Rough figures, taken from calculations and perturbed at random.

Approximate HSE predicts the binding energy for Fermi level in the middle of the gap (isolated defects minus complex) for the indium–silicon complex (InGa–SiAs) in zinc-blende gallium monoarsenide to be about 0.20 eV.
We consider the nitrogen–phosphorus complex (NO–PGe) in α-quartz germanium(IV) oxide, for which the approximate PBE0 binding energy for (N_O-P_Ge)²⁺ from N_O⁺ + P_Ge⁺ (isolated defects minus complex) is -1.64 eV.
Modelling Li on Al's site next to Si on Al's site in wurtzite AlN (P63mc) with approximate HSE, one finds that the binding energy for (Li_Al-Si_Al)⁰ from Li_Al⁻ + Si_Al⁺ (isolated defects minus complex) is 0.7 eV.
According to approximate PBE0, the binding energy for (P_Si-F_i)⁰ from P_Si⁺ + F_i⁻ (isolated defects minus complex) for the phosphorus–fluorine complex (P_Si–F_i) in alpha-quartz silicon(IV) oxide (remark: P_Si–F_i(0) is lower with its parts further apart; F_i can rearrange into a lower defect) equals 1.4 eV.
For a system consisting of the manganese–nitrogen complex (Mn_Ga–N_i) in hexagonal gallium mononitride, the approximate HSE binding energy for (Mn_Ga-N_i)⁻ from Mn_Ga⁻ + N_i⁰ (isolated defects minus complex) is about 1.30 eV.
The table lists the approximate HSE binding energy for Fermi level in the middle of the gap (isolated defects minus complex) for the fluorine–hydrogen complex (F_i–H_i) in monoclinic indium gallium zinc oxide (P2/m, monoclinic, an ordered alloy) (remark: F_i can rearrange into a lower defect) as 0.7 eV.
Note on the lanthanum–yttrium complex (LaHf–YHf) in tetragonal hafnium(IV) silicate (I4_1/amd, tetragonal): binding energy for (La_Hf-Y_Hf)⁰ from La_Hf⁺ + Y_Hf⁻ (isolated defects minus complex) with approximate HSE is about -0.17 eV.
Modelling the arsenic–fluorine complex (AsSi–FO) in quartz (silicon(IV) oxide) (P3_221, trigonal) with approximate PBE0, one finds that the binding energy for (As_Si-F_O)²⁻ from As_Si⁻ + F_O⁻ (isolated defects minus complex) is 0.72 eV.
